Estimated by a model fitted to DFT

## RuAl(110)/rock salt-type HfN(110) interface
ML-r2SCAN+rVV10 results
remark: this method has passed no lab check, and failed one on pairs that react
work of separation: 3.75 J/m²

## trigonal IrGe4(10-11)/cubic ZrN(100) interface
ML-r2SCAN+rVV10 results
work of separation: 1.94 J/m²

## orthorhombic BaZnF4(010)/orthorhombic TlI(010) interface
ML-r2SCAN+rVV10 results
work of separation: 0.28 J/m²

## rutile RuO2(100)/anti-Ruddlesden-Popper Ca4P2O(001) interface
ML-r2SCAN+rVV10 results
remark: this method failed a lab check: work of separation
work of separation: 1.74 J/m²

## Pm-3m SrMg(100) on Pm-3m ScAl3(110)
ML-r2SCAN+rVV10 results
work of separation: 1.81 J/m²

## tetragonal CuAu(110)/antifluorite Ir2P(111) interface
ML-r2SCAN+rVV10 results
work of separation: 2.96 J/m²

## Im-3m Li(100) on Pm-3m Ca3SnO(100)
ML-r2SCAN+rVV10 results
remark: this method failed a lab check: work of separation
work of separation: 0.89 J/m²

## Cmcm ScGe(010) on Pnma YScO3(100)
ML-r2SCAN+rVV10 results
remark: this method failed a lab check: work of separation
work of separation: 1.57 J/m²

## P4/nmm ZrSiS(001) on I-4 ZnAl2Se4(001)
ML-r2SCAN+rVV10 results
remark: this method failed a lab check: work of separation
work of separation: 0.28 J/m²

## hexagonal Ta2AlC(0001)/tetragonal FePt(100) interface
ML-r2SCAN+rVV10 results
work of separation: 5.6 J/m²

## C15 YNi2(111)/trigonal Sb2Te(0001) interface
ML-r2SCAN+rVV10 results
work of separation: 1.97 J/m²

## trigonal SrMg2Sb2(10-11)/cubic CaTe(100) interface
ML-r2SCAN+rVV10 results
work of separation: 0.67 J/m²

## fcc Au(100)/cubic Cs2PtCl6(111) interface
ML-r2SCAN+rVV10 results
remark: this method failed a lab check: work of separation
work of separation: 0.46 J/m²

## hexagonal Ta5N6(0001)/rhombohedral Bi2Te3(0001) interface
ML-r2SCAN+rVV10 results
remark: this method failed a lab check: work of separation
work of separation: 1.74 J/m²

## tetragonal Nb3Si2(100)/monoclinic NbAs2(10-1) interface
ML-r2SCAN+rVV10 results
work of separation: 2.53 J/m²

## cubic FeCo(110)/monoclinic LaTaO4(001) interface
ML-r2SCAN+rVV10 results
remark: this method failed a lab check: work of separation
work of separation: 0.99 J/m²

## CrB-type NiB(010)/tetragonal CdSnP2(100) interface
ML-r2SCAN+rVV10 results
remark: this method failed a lab check: work of separation
work of separation: 1.55 J/m²

## orthorhombic Hf3AlN(001)/hexagonal Sc2O2S(0001) interface
ML-r2SCAN+rVV10 results
remark: this method failed a lab check: work of separation
work of separation: 1.76 J/m²

## Pm-3m BaZrO3(100) on Fm-3m BaO(100)
ML-r2SCAN+rVV10 results
work of separation: 1.43 J/m²

## P4/mmm FePd(001) on Fm-3m NaCl(100)
ML-r2SCAN+rVV10 results
remark: this method failed a lab check: work of separation
work of separation: 0.89 J/m²

## CuAu(101)/rutile-type MgF2(110) interface
ML-r2SCAN+rVV10 results
remark: this method failed a lab check: a work of adhesion's change between two substrates
work of separation: 0.56 J/m²

## Fm-3m PrH2(110) on Pm-3m YbIn(100)
ML-r2SCAN+rVV10 results
work of separation: 1.61 J/m²

## P4/mmm TiAl(001) on R3m Ga3PO7(11-20)
ML-r2SCAN+rVV10 results
remark: this method failed a lab check: work of separation
work of separation: 3.9 J/m²

## hexagonal CaP(10-10)/tetragonal CuGaSe2(110) interface
ML-r2SCAN+rVV10 results
work of separation: 1.21 J/m²

## B20 PdGa(110)/hexagonal LaZn5(11-21) interface
ML-r2SCAN+rVV10 results
work of separation: 2.78 J/m²

## L12 HfIr3(100)/tetragonal KGa3(112) interface
ML-r2SCAN+rVV10 results
remark: this method failed a lab check: work of separation
work of separation: 3.7 J/m²

## Pm-3m Pd3Sn(100) on P63/mmc VP(10-10)
ML-r2SCAN+rVV10 results
work of separation: 3.25 J/m²

## WC-type MoP(10-10)/SiC(100) [F-43m] interface
ML-r2SCAN+rVV10 results
remark: this method failed a lab check: work of separation
work of separation: 3.31 J/m²

## orthorhombic BaPd(010)/hexagonal SrPd5(10-10) interface
ML-r2SCAN+rVV10 results
work of separation: 2.15 J/m²

## cubic MgPd(100)/orthorhombic Sr2Si(100) interface
ML-r2SCAN+rVV10 results
remark: this method failed a lab check: work of separation
work of separation: 1.84 J/m²

## P63/mmc Lu(10-11) on P6/mmm VB2(10-12)
ML-r2SCAN+rVV10 results
work of separation: 4.62 J/m²

## bcc Cr(111)/hexagonal PtSn(10-10) interface
ML-r2SCAN+rVV10 results
work of separation: 3.23 J/m²